Estimates for ideal, clean interfaces

formula	functional	remark	result
tetragonal Ba4As2O (101)/orthorhombic ScAlN2 (100) [wurtzite (11-20)] stack	ML-r²SCAN+rVV10	-	ideal work of separation (W_sep) 1.4 J/m^2
Fm-3m Ni(110) on Fd-3m LuRh2(110)	ML-r²SCAN+rVV10	-	ideal work of separation (W_sep) 3.92 J/m^2
cubic AuZn (110)/orthorhombic antimony trisulfide (100) stack	ML-r²SCAN+rVV10	this method failed a lab check: work of separation	ideal work of separation (W_sep) 0.61 J/m^2
lithium metasilicate (100) covered by lanthanum (001)	ML-r²SCAN+rVV10	this method failed a lab check: a work of adhesion's change between two substrates	separation work 0.66 J/m^2
hexagonal thallium (10-10)/tetragonal iron platinum (101) stack	ML-r²SCAN+rVV10	-	ideal work of separation (W_sep) 1.99 J/m^2
F-43m ScNiSb(110) on R-3 Ba2BiSbO6(10-14)	ML-r²SCAN+rVV10	-	ideal work of separation (W_sep) 1.93 J/m^2
hexagonal Ti3Se4 (10-10)/orthorhombic phosphorus pentoxide (100) stack	ML-r²SCAN+rVV10	this method failed a lab check: work of separation	ideal work of separation (W_sep) 0.77 J/m^2
cubic sodium (100)/cubic BaNbO3 (111) stack	ML-r²SCAN+rVV10	-	ideal work of separation (W_sep) 0.86 J/m^2
cubic HoHg (111)/trigonal thulium oxysulfide (0001) stack	ML-r²SCAN+rVV10	this method failed a lab check: work of separation	ideal work of separation (W_sep) 1.97 J/m^2
rhombohedral NaInS2 (10-14)/cubic cadmium telluride (110) stack	ML-r²SCAN+rVV10	-	ideal work of separation (W_sep) 0.28 J/m^2
Pnma PtSi(101) on P63/mcm Hf5Ge3(10-11)	ML-r²SCAN+rVV10	-	ideal work of separation (W_sep) 3.32 J/m^2
P21212 Pd7Se4(010) on I41/amd Sn(110)	ML-r²SCAN+rVV10	-	ideal work of separation (W_sep) 2.18 J/m^2
cubic germanium (110)/tetragonal barium ditelluride (112) stack	ML-r²SCAN+rVV10	-	ideal work of separation (W_sep) 0.88 J/m^2
hexagonal NbAu2 (10-10)/hexagonal LaGa2 (0001) stack	ML-r²SCAN+rVV10	-	ideal work of separation (W_sep) 3.49 J/m^2
rhombohedral Zr3O (10-11)/tetragonal copper tungsten sulfide (001) stack	ML-r²SCAN+rVV10	this method failed a lab check: work of separation	ideal work of separation (W_sep) 1.82 J/m^2
tetragonal diplatinum silicide (100)/cubic calcium sulfide (100) stack	ML-r²SCAN+rVV10	this method failed a lab check: work of separation	ideal work of separation (W_sep) 1.02 J/m^2